# Values estimated by a neural network for known or invented materials (not first-principles results)

According to ML-DFT-r2SCAN, Be3Zn4GeB4Pb3O20 (space group P-1, #2) (temperature: 300) has an isotropic average of the lattice thermal conductivity tensor at 300 K without isotopic disorder (phonon Boltzmann equation, r2SCAN meta-GGA) of 1.52 W m⁻¹ K⁻¹.
According to ML-RPBE, the (100) Hf5Si2Te2 surface (space group Cmce, #64) has a DFT (RPBE) adsorption energy for N* of -1.13 eV.